ML-HSE06+SOC predicts that the Hg$_{0.25}$Cd$_{0.75}$S$_{0.0625}$Te$_{0.9375}$/mercury telluride heterojunction, pseudomorphic on CdTe(001) (remark: this method failed a lab check) has a hole barrier from the first layer into the second of -0.31 eV.

ML-HSE06+SOC predicts that In0.25Al0.75P/Hg0.3125Zn0.6875S0.6875Se0.3125 on Al0.75Ga0.25P(001) (remark: this method failed a lab check) has a hole barrier from the first layer into the second of 0.10 eV.

ML-HSE06+SOC gives GaAs/In0.875Ga0.125P on In0.375Ga0.625As(001) (remark: this method failed a lab check) a hole barrier from the first layer into the second of 0.53 eV.

ML-HSE06+SOC gives the In$_{0.1875}$Al$_{0.8125}$As$_{0.9375}$P$_{0.0625}$/In$_{0.125}$Al$_{0.3125}$Ga$_{0.5625}$As$_{0.8125}$P$_{0.1875}$ heterojunction, pseudomorphic on Al$_{0.5625}$Ga$_{0.4375}$As(001) (remark: this method failed a lab check) a hole barrier from the first layer into the second of -0.19 eV.

ML-HSE06+SOC gives the InAlAs (31.25% In)/Al$_{0.6875}$Ga$_{0.3125}$As$_{0.8125}$Sb$_{0.1875}$ heterojunction, pseudomorphic on GaAs(001) (remark: this method failed a lab check) a hole barrier from the first layer into the second of -0.23 eV.

ML-HSE06+SOC predicts that the In$_{0.4375}$Ga$_{0.5625}$As$_{0.625}$P$_{0.375}$/In$_{0.5}$Ga$_{0.5}$As$_{0.375}$P$_{0.625}$ heterojunction, pseudomorphic on GaAs(001) (remark: this method failed a lab check) has a hole barrier from the first layer into the second of 0.14 eV.

ML-HSE06+SOC gives the InAlAs (43.75% In)/In$_{0.0625}$Al$_{0.625}$Ga$_{0.3125}$As$_{0.4375}$Sb$_{0.5625}$ heterojunction, pseudomorphic on InP(001) (remark: this method failed a lab check) a hole barrier from the first layer into the second of -0.54 eV.

ML-HSE06+SOC predicts that Si0.34375Ge0.65625/Si0.34375Ge0.5625Sn0.09375 on Ge(001) (remark: this method failed a lab check) has a hole barrier from the first layer into the second of -0.07 eV.

ML-HSE06+SOC gives the In$_{0.125}$Al$_{0.125}$Ga$_{0.75}$P/GaAsP (87.5% P) heterojunction, pseudomorphic on AlAs$_{0.625}$P$_{0.375}$(110) (remark: this method failed a lab check) a hole barrier from the first layer into the second of -0.16 eV.

ML-HSE06+SOC predicts that In0.25Ga0.75Sb/GaP0.125Sb0.875 on InAs(001) (remark: this method failed a lab check) has a hole barrier from the first layer into the second of 0.15 eV.

ML-HSE06+SOC gives the AlAsP (12.5% P)/In$_{0.125}$Al$_{0.875}$As$_{0.8125}$P$_{0.1875}$ heterojunction, pseudomorphic on GaAs(001) (remark: this method failed a lab check) a hole barrier from the first layer into the second of -0.08 eV.

ML-HSE06+SOC predicts that the Al$_{0.375}$Ga$_{0.625}$As$_{0.3125}$Sb$_{0.6875}$/AlGaAs (12.5% Al) heterojunction, pseudomorphic on InP(001) (remark: this method failed a lab check) has a hole barrier from the first layer into the second of 0.33 eV.

ML-HSE06+SOC predicts that the InAsP (25% P)/In$_{0.1875}$Al$_{0.6875}$Ga$_{0.125}$As heterojunction, pseudomorphic on InP(001) (remark: this method failed a lab check) has a hole barrier from the first layer into the second of 0.27 eV.

ML-HSE06+SOC gives the indium phosphide/In$_{0.5625}$Al$_{0.4375}$As$_{0.9375}$P$_{0.0625}$ heterojunction, pseudomorphic on InP(110) (remark: this method failed a lab check) a hole barrier from the first layer into the second of -0.21 eV.

ML-HSE06+SOC gives the InGaAs (12.5% In)/In$_{0.25}$Al$_{0.1875}$Ga$_{0.5625}$As$_{0.25}$Sb$_{0.75}$ heterojunction, pseudomorphic on GaAs(001) (remark: this method failed a lab check) a hole barrier from the first layer into the second of -0.88 eV.

ML-HSE06+SOC gives Si0.9375Ge0.0625/Al0.625Ga0.375As on Ge(110) (remark: this method failed a lab check) a hole barrier from the first layer into the second of 0.32 eV.

ML-HSE06+SOC predicts that the ZnCdSe (81.25% Zn)/MgSTe (12.5% Te) heterojunction, pseudomorphic on CdSe(001) (remark: this method failed a lab check) has a hole barrier from the first layer into the second of 0.64 eV.

ML-HSE06+SOC predicts that the In$_{0.375}$Ga$_{0.625}$As$_{0.4375}$Sb$_{0.5625}$/indium phosphide heterojunction, pseudomorphic on InP(001) (remark: this method failed a lab check) has a hole barrier from the first layer into the second of 1.04 eV.

ML-HSE06+SOC predicts that the In$_{0.5625}$Ga$_{0.4375}$As$_{0.5625}$P$_{0.4375}$/Hg$_{0.125}$Zn$_{0.875}$S$_{0.25}$Se$_{0.75}$ heterojunction, pseudomorphic on InP(001) (remark: this method failed a lab check) has a hole barrier from the first layer into the second of 0.51 eV.

ML-HSE06+SOC predicts that the AlAsSb (12.5% Sb)/ZnMgSe (18.75% Zn) heterojunction, pseudomorphic on Al$_{0.875}$Ga$_{0.125}$As(110) (remark: this method failed a lab check) has a hole barrier from the first layer into the second of 1.54 eV.

ML-HSE06+SOC gives the Cd$_{0.6875}$Mg$_{0.3125}$S$_{0.75}$Se$_{0.25}$/In$_{0.3125}$Al$_{0.5625}$Ga$_{0.125}$P$_{0.625}$Sb$_{0.375}$ heterojunction, pseudomorphic on Zn$_{0.6875}$Cd$_{0.3125}$Se(001) (remark: this method failed a lab check) a hole barrier from the first layer into the second of -1.60 eV.

ML-HSE06+SOC gives the AlAsP (37.5% P)/InAsP (93.75% P) heterojunction, pseudomorphic on InP(110) (remark: this method failed a lab check) a hole barrier from the first layer into the second of -0.05 eV.

ML-HSE06+SOC predicts that In0.6875Ga0.3125As0.4375P0.5625/GaSb on In0.35Ga0.65As(001) (remark: this method failed a lab check) has a hole barrier from the first layer into the second of -1.11 eV.

ML-HSE06+SOC predicts that the AlAsSb (31.25% Sb)/In$_{0.0625}$Al$_{0.875}$Ga$_{0.0625}$As heterojunction, pseudomorphic on InP(110) (remark: this method failed a lab check) has a hole barrier from the first layer into the second of 0.24 eV.